Estimated by a model fitted to DFT

compound & space group & system & method & remark & result \\
\hline
4H-SiC & P63mc & S on C's site next to interstitial Co & ML-estimated HSE06 & shallow levels aren't counted & transition level below conduction band (+2/+1) 1.59 eV \\
monoclinic hafnium oxide & - & bromine-rhenium pair (Br(O)–Re(Hf)) & ML-predicted HSE06 & shallow levels aren't counted & transition level below conduction band (+4/+3) 3.97 eV \\